Estimates for ideal, clean interfaces

Within ML-r²SCAN+rVV10, Sn(110) with a NdZn(110) overlayer is found to have an interface separation energy of 1.91 J/m2.
Within ML-r²SCAN+rVV10, NaBr(100) with a LiBr(100) overlayer is found to have an interface separation energy of 0.18 J/m2.
P63/mmc Ti(10-10) on Fm-3m Au(110) was studied in ML-r²SCAN+rVV10, where its interface separation energy equals 4.09 J/m2.
Within ML-r²SCAN+rVV10, CaHBr(001) with a V(100) overlayer (remark: this method failed a lab check: work of separation) is found to have an interface separation energy of 0.38 J/m2.
ZnTe(110) with an YB12(110) overlayer was studied in ML-r²SCAN+rVV10 (remark: this method failed a lab check: work of separation), where its interface separation energy equals 1.21 J/m2.
AgGaS2(110) with a bcc W(111) overlayer was studied in ML-r²SCAN+rVV10 (remark: this method failed a lab check: work of separation), where its interface separation energy equals 2.62 J/m2.
Ac2O3(01-11) with a V2O5(001) overlayer was studied in ML-r²SCAN+rVV10, where its interface separation energy equals 1.56 J/m2.
Ti2N(111) with a TmAu(100) overlayer was studied in ML-r²SCAN+rVV10, where its interface separation energy equals 3.3 J/m2.
Pbam Ru5Si3(110) on Fm-3m AgBr(110) was studied in ML-r²SCAN+rVV10 (remark: this method failed a lab check: work of separation), where its interface separation energy equals 1.82 J/m2.
Within ML-r²SCAN+rVV10, Fddd TiGe2(010) on Fm-3m Mg2Si(111) (remark: this method failed a lab check: work of separation) is found to have an interface separation energy of 1.03 J/m2.
R-3m MoB2(10-11) on Fm-3m LaSe(100) was studied in ML-r²SCAN+rVV10, where its interface separation energy equals 2.27 J/m2.
BeF2(10-10) with a Cu3Al(100) overlayer was studied in ML-r²SCAN+rVV10 (remark: this method failed a lab check: work of separation), where its interface separation energy equals 0.77 J/m2.
Within ML-r²SCAN+rVV10, Mg(0001) with a Rh2P(110) overlayer is found to have an interface separation energy of 2.7 J/m2.
SrSb2O6(10-12) with a LaRu2(100) overlayer was studied in ML-r²SCAN+rVV10 (remark: this method failed a lab check: work of separation), where its interface separation energy equals 2.92 J/m2.
RuP2(101) with a Mo2N(001) overlayer was studied in ML-r²SCAN+rVV10 (remark: this method failed a lab check: work of separation), where its interface separation energy equals 3.09 J/m2.
Within ML-r²SCAN+rVV10, NbTe4(100) with a RhTe(10-10) overlayer is found to have an interface separation energy of 0.37 J/m2.
Within ML-r²SCAN+rVV10, ErMg(111) with an IrSi(010) overlayer is found to have an interface separation energy of 3.53 J/m2.
Within ML-r²SCAN+rVV10, SrH2(100) with a MoGe2(001) overlayer (remark: this method failed a lab check: work of separation) is found to have an interface separation energy of 1.48 J/m2.
Within ML-r²SCAN+rVV10, Ag2BaGeS4(001) with an Ag2SiS3(001) overlayer is found to have an interface separation energy of 0.58 J/m2.
Ag2O(110) with a LaPb3(110) overlayer was studied in ML-r²SCAN+rVV10 (remark: this method failed a lab check: work of separation), where its interface separation energy equals 3.31 J/m2.
TcP3(100) with a MgB2(10-11) overlayer was studied in ML-r²SCAN+rVV10 (remark: this method failed a lab check: work of separation), where its interface separation energy equals 2.06 J/m2.
Within ML-r²SCAN+rVV10, LuPO4(110) with a NdS(100) overlayer (remark: this method failed a lab check: work of separation) is found to have an interface separation energy of 0.84 J/m2.
Within ML-r²SCAN+rVV10, Mg(10-10) with a TiSi2(010) [Cmcm] overlayer is found to have an interface separation energy of 1.9 J/m2.
Within ML-r²SCAN+rVV10, Pm-3m MgAg(110) on C2/c ZrMo2O8(11-1) (remark: this method failed a lab check: work of separation) is found to have an interface separation energy of 1.37 J/m2.
Within ML-r²SCAN+rVV10, Zn2PN3(100) with a Zr(10-10) overlayer (remark: this method failed a lab check: work of separation) is found to have an interface separation energy of 2.93 J/m2.
Within ML-r²SCAN+rVV10, P6/mmm MgB2(10-10) on P41212 TeO2(100) (remark: this method failed a lab check: work of separation) is found to have an interface separation energy of 1.88 J/m2.
NdCd(100) with an YB12(100) overlayer was studied in ML-r²SCAN+rVV10, where its interface separation energy equals 3.72 J/m2.
Fm-3m NaCl(100) on P31c Ge3N4(10-10) was studied in ML-r²SCAN+rVV10, where its interface separation energy equals 0.81 J/m2.
Within ML-r²SCAN+rVV10, BaZrO3(100) with a TiAlN2(001) [rock salt (100)] overlayer (remark: this method failed a lab check: work of separation) is found to have an interface separation energy of 3.04 J/m2.
Within ML-r²SCAN+rVV10, Ti-terminated TiB2(0001) with a La(001) overlayer (remark: this method has passed no lab check, and failed one on pairs that react) is found to have a work of interfacial separation per unit area of 2.63 J/m2.
Within ML-r²SCAN+rVV10, I41/amd Sn(110) on Fdd2 Ba3P4(010) (remark: this method failed a lab check: work of separation) is found to have an interface separation energy of 0.87 J/m2.
Er2O2Se(0001) with a LaB6(111) overlayer was studied in ML-r²SCAN+rVV10 (remark: this method failed a lab check: work of separation), where its interface separation energy equals 1.16 J/m2.